1. cubic HfO$_2$(110) grown on MgAl$_2$Se$_4$(0001): ML-r2SCAN+rVV10 (remark: this method failed a lab check) work of separation (WoS) 0.4 J/m^2
2. triclinic HfZrO$_4$(001) [baddeleyite (001)] grown on AlGaAs$_2$(112) [zincblende (110)]: ML-r2SCAN+rVV10 (remark: this method failed a lab check) work of separation (WoS) 1.2 J/m^2
3. R-3m MgAl2Se4(0001) on Fm-3m AgBr(111): ML-r2SCAN+rVV10 (remark: this method failed a lab check) work of separation (WoS) 0.3 J/m^2
4. InSb(111)A grown on BAs(110): ML-r2SCAN+rVV10 (remark: this method failed a lab check) work of separation (WoS) 1.0 J/m^2
5. TaC(100) grown on V$_2$AlC(0001): ML-r2SCAN+rVV10 (remark: this method failed a lab check) work of separation (WoS) 4.1 J/m^2
6. Fm-3m AgCl(110) on P4/n SrBr2(001), fit 2: ML-r2SCAN+rVV10 (remark: this method failed a lab check) work of separation (WoS) 0.6 J/m^2
7. FePd(001) grown on AuSn$_4$(010): ML-r2SCAN+rVV10 (remark: this method failed a lab check) work of separation (WoS) 2.6 J/m^2
8. TiC(100) grown on tetragonal GeO$_2$(110): ML-r2SCAN+rVV10 (remark: this method failed a lab check) work of separation (WoS) 0.9 J/m^2
9. F-43m ScNiSb(110) on F-43m AlAs(110): ML-r2SCAN+rVV10 (remark: this method failed a lab check) work of separation (WoS) 1.6 J/m^2
10. Ti$_5$Si$_4$(100) grown on LiO(11-20): ML-r2SCAN+rVV10 (remark: this method failed a lab check) work of separation (WoS) 6.3 J/m^2
11. SrO$_2$(001) grown on Bi$_2$Ti$_4$O$_{11}$(100): ML-r2SCAN+rVV10 (remark: this method failed a lab check) work of separation (WoS) 0.4 J/m^2
12. SiO$_2$(001) (P4$_1$2$_1$2) grown on InGaP$_2$(100) [zincblende (110)]: ML-r2SCAN+rVV10 (remark: this method failed a lab check) work of separation (WoS) 1.4 J/m^2
13. Fddd TiGe2(010) on P63/mmc Cd(10-10): ML-r2SCAN+rVV10 (remark: this method failed a lab check) work of separation (WoS) 1.4 J/m^2
14. TaN(10-11) (P-6m2) grown on YVO$_4$(110): ML-r2SCAN+rVV10 (remark: this method failed a lab check) work of separation (WoS) 2.9 J/m^2
15. ErNiSb(110) grown on Zr$_3$O(10-11): ML-r2SCAN+rVV10 (remark: this method failed a lab check) work of separation (WoS) 2.7 J/m^2
16. F-43m InAs(110) on Fm-3m TiC(100): ML-r2SCAN+rVV10 (remark: this method failed a lab check) work of separation (WoS) 0.9 J/m^2